Compound & Space group & Case & Functional & Remark & Result \\
\hline
Zn2Ag2Sc3 & I4/mmm, no. 139 & neutral vacancy on the zinc sublattice & ML-DFT-r2SCAN & - & change in net magnetic moment per vacancy 0.01 μ_B \\
CaMg9Au2 & I41/amd & - & ML-DFT-r2SCAN & - & RMS Fermi velocity 4.9 ×10⁵ m/s \\
C26H26Br2MgN6O2S2 & P-1, no. 2 & - & ML-r2SCAN+rVV10 & - & cohesive energy Ec 4.9 eV per atom \\
LuTaO4(11-1) (P2/c)/GaN(0001)A (P6_3mc) interface, coincidence cell 3 & - & - & ML-r2SCAN+rVV10 & - & interfacial dipole -0.1 eV \\
Sc2TmGeSe5 & P2, no. 3 & - & ML-r2SCAN+rVV10 & 4f moments left out & net magnetization 0.00 μB/atom \\
CaVCoO4 & Pnma & - & ML-r2SCAN shifted to the HSE06 gap & - & 589 nm refractive index 2.3 \\
SnNpK2Se4 & P2/m, no. 10 & - & ML-r2SCAN+rVV10 shifted to the HSE06 gap & - & theoretical maximum power conversion efficiency of a 0.5 μm thick solar cell from direct absorption 22 % \\
NaRaGaF6 & P312 & - & ML-r2SCAN shifted to the HSE06 gap & - & long-wavelength refractive index 1.42 \\